ML-HSE06 with spin–orbit coupling predicts that the junction between ZnₓCd₁₋ₓSe (x = 0.1875) and Al₀.₀₆₂₅Ga₀.₉₃₇₅As₀.₆₂₅Sb₀.₃₇₅, strained to GaAs (001) (remark: this method failed a lab check) has a barrier height for holes going from Zn₀.₁₈₇₅Cd₀.₈₁₂₅Se to Al₀.₀₆₂₅Ga₀.₉₃₇₅As₀.₆₂₅Sb₀.₃₇₅ of -1.16 eV.